None of the values below was calculated or measured; each is a machine-learned estimate of what the named method would yield. Some random noise has been added.

Modelling zirconium at an interstitial site where K meets SiGe (110) (remark: an idealized interface) with ML-predicted r2SCAN meta-GGA, one finds that the dopant segregation energy is -1.7 eV.
Turning to a Mo interstitial paired with substitutional Sc in diamond cubic Si (Fd3̄m), the ML-predicted HSE06 hybrid DFT binding energy (positive if they attract) (between neutral defects) amounts to 1.9 eV.
Modelling Au (111) in contact with Sc2O3 (110) (bixbyite structure) across an interface containing oxygen at a coverage of 2/3 ML (remark: not checked against measurements) with ML-predicted r2SCAN meta-GGA, one finds that the relaxed work of separation (cost per unit area of detaching the film, with the impurity on the more favourable face) is 1.4 J/m^2.
Within ML-predicted HSE06 hybrid DFT, the interstitial trapping energy for a single cobalt interstitial bound to the dopant-decorated vacancy N3V in diamond-cubic Ge (remark: all defects neutral) comes to about 1.54 eV.
Turning to Sb (0001) deposited over 1.14 ML of boron on S-terminated Ti2SC (0001) (211 MAX structure) (remark: not checked against measurements), the ML-predicted r2SCAN meta-GGA relaxed interfacial work of separation amounts to 0.1 J/m^2.
In the case of the interface between Ti (0001) and ZnF2 (100) (rutile structure) containing boron impurities at 1.4e15 cm⁻² (remark: this method has passed no lab check, and failed one on pairs that react), the interfacial work of separation from ML-predicted r2SCAN+rVV10 is about 1.15 J/m^2.
In ML-predicted r2SCAN+rVV10, the film-substrate work of separation (including relaxation, with the impurity remaining on the surface where it is more stable) associated with the Ta (110)/TiN (001) (rock salt structure) boundary decorated with fluorine at a coverage of 2/3 ML (remark: this method has passed no lab check, and failed one on pairs that react) is 1.1 J/m^2.
Q: What is the ML-predicted HSE06 hybrid DFT total binding energy (neutral cluster relative to all its separate neutral parts, positive if bound) for a vacancy with one In and two Se on neighbouring lattice sites in α-germanium? A: 5.3 eV.
Q: What is the ML-predicted r2SCAN meta-GGA relaxed work of separation (cost per unit area of detaching the film, with the impurity on the more favourable face) for a layer of Ce (111) on a substrate of TiSi2 (111) (C54 structure) with 3.7 atoms of magnesium per square nanometre sandwiched between them (remark: not checked against measurements)? A: 2.2 J/m^2.
With the ML-predicted r2SCAN meta-GGA functional, the minimum segregation energy (interface minus semiconductor interior, at the most favourable site) for an extra sodium atom between lattice sites at the Hf/Si (110) interface (remark: an idealized interface) works out to -1.5 eV.
In the ML-predicted HSE06 hybrid DFT description of N on Si's site next to Ti on Si's site in diamond cubic Si (Fd-3m), the binding energy (positive if they attract) (between neutral defects) is about 2.4 eV.
Within ML-predicted HSE06 hybrid DFT, the pairing energy (neutral pair from neutral constituents, positive = bound) for the Sb<sub>O</sub>–Sb<sub>O</sub> pair in theta-Al<sub>2</sub>O<sub>3</sub> comes to about 0.9 eV.
If you need the binding energy E_b (energy cost of separating the pair) for neutral pair from neutral constituents for hydrogen at the oxygen position adjacent to nitrogen at the oxygen position in B1 MgO, ML-predicted HSE06 hybrid DFT gives about 1.18 eV.
